Machine-learning estimates, not calculations

surrogate HSE06 predicts that Te in place of one Sb atom beside a Cl atom occupying a Sb site in zinc-blende GaSb (remark: shallow levels aren't counted) has a thermodynamic +1/-1 level above the valence band of 0.73 eV.
ML-HSE06 gives the Ge_Al-F_i complex in sapphire (Al2O3) an equilibrium binding energy at the conduction band's bottom of -0.55 eV.
ML-HSE06 gives the Ta-on-Hf substitution in the first coordination shell of the Be-on-Hf substitution in monoclinic HfO2 (P21/c) (remark: shallow levels aren't counted) a location of ε(-1/-2) above the valence band edge of 5.06 eV.
ML-estimated HSE06 gives the first-neighbour pair formed by one Mg atom in place of a host Zr atom and Y occupying one Zr site in monoclinic ZrO2 a binding energy of the 0 complex of 0.76 eV.
ML-HSE06 predicts that the O_Si-F_i complex in 4H-SiC has an energy released by the reaction O_Si(+2) + F_i(-1) → O_Si–F_i(+1) of 3.65 eV.
ML-estimated r2SCAN gives N migration by the interstitial mechanism in CdTe (F-43m) (zinc-blende, charge -1) a migration barrier of 0.9 eV.
ML-estimated r2SCAN gives As migration by the vacancy mechanism in Si (Fd-3m) (diamond-cubic, on Si's site, paired with a vacancy of Si, charge +1) an energy barrier for diffusion (excluding formation) of 1.03 eV.
ML-predicted HSE06 predicts that a complex of B in place of one Si atom and an extra, interstitial Cr atom in beta-Si3N4 has a binding energy, neutral complex from neutral partners of 4.17 eV.
surrogate HSE06 gives substitutional As on the Ga sublattice next to C at a Ga site in zinc-blende GaP a binding energy (positive if they attract) (As_Ga(0) + C_Ga(0) → As_Ga–C_Ga(0)) of 0.64 eV.
ML-predicted HSE06 predicts that a nearest-neighbor pair of substitutional sodium on the gallium sublattice and boron at a gallium site in beta-Ga2O3 (C2/m) has a defect-pair binding energy for B_Ga(0) + Na_Ga(0) → B_Ga–Na_Ga(0) of 0.97 eV.
estimated HSE06 gives substitutional In on the W site next to an extra F atom between lattice sites in bulk 2H-WSe2 a binding energy for In_W(0) + F_i(-1) + h⁺ → In_W–F_i(0) of 0.31 eV.
ML-predicted HSE06 predicts that the nearest-neighbour configuration of substitutional Nb on the Ga site and an extra Li atom between lattice sites in zinc-blende GaAs (F-43m) has a pair binding energy for a Fermi level at the valence band's top of -0.55 eV.
ML-estimated HSE06 predicts that one Co atom in an interstitial position in the first coordination shell of the Sr_In substitutional defect in bixbyite In2O3 (Ia-3) has a binding energy, neutral complex from neutral partners of 2.61 eV.
ML-HSE06 gives the nearest-neighbour pair of an extra Cu atom between lattice sites and P on the O sublattice in anatase TiO2 a binding energy in the neutral charge state of 1.9 eV.
ML-HSE06 predicts that Se on the N sublattice directly beside a vacancy on the Si sublattice in sinoite (Si2N2O) (remark: shallow levels aren't counted) has a transition level above valence band (+1/0) of 1.58 eV.
estimated HSE06 gives the S_O-Se_O complex in HfZrO4 (Pc) (an ordered alloy) a neutral binding energy of 0.43 eV.